Surrogate-model predictions

Q: What does surrogate r²SCAN give for V(Ti)-mediated N(Ti) diffusion in rocksalt TiC?
A: The migration barrier is 5.11 eV.

Task: estimate the ML-HSE result for a Nb(B)-Nb(B) pair in BN (space group F-43m) (remark: shallow levels aren't counted).
Answer: charge-state transition level (3+/4+) referenced to the VBM 1.53 eV

Task: estimate the ML-HSE result for a B(In)-Sn(In) pair in zincblende InP (space group F-43m).
Answer: pairing energy (> 0 is attractive) for B(In)⁰ + Sn(In)⁺ → (B(In)–Sn(In))⁺ -0.03 eV

Q: What does ML-predicted HSE give for P on Al's site next to Zn on Al's site in θ-Al2O3 (space group C2/m) (remark: shallow levels aren't counted)?
A: The charge-state transition level (+/2+) referenced to the VBM is 0.06 eV.